Machine-learning estimates for materials that may not exist (not first-principles results):

We ran ML-r2SCAN+rVV10 on the (010) surface plane of Rb₂MgTe₂ (Ibam) and found that its valence band maximum below the vacuum level is 3.97 eV.
When the (221) surface plane of Fe₃GeH (Pm-3m) is calculated with ML-r2SCAN, the vacuum work function is 4.45 eV.
When Cd2TeS (R3m) (at 300 K) is calculated with ML-r2SCAN+rVV10, the lattice contribution to thermal conductivity in the isotopically pure limit is 3.7 W/m-K.
We ran ML-r2SCAN with HSE06 band edges on Pd5B2 on GaAs(110) (remark: this method failed a lab check) and found that its Schottky barrier height for electrons is 0.68 eV.
When W₄Cr (I4/m) is calculated with ML-r2SCAN, the G-modulus is 146 GPa.
We ran ML-r2SCAN on Hf₆FeNiMo₄ (P3m1) and found that its plasma frequency ωp is 3.14 eV.
We ran ML-r2SCAN with HSE06 band edges on an I-for-O substitution in La(HCO₂)₃ (R3m) (at the allowed chemical potentials that minimize its formation energy) (remark: further charges may be stable) and found that its formation energy (EF = Eg/2) is 3.08 eV.
We ran ML-r2SCAN+rVV10 on amorphous Nb62Ta38 oxide (remark: a learned potential made the glass) and found that its material density is 5.31 g/cm³.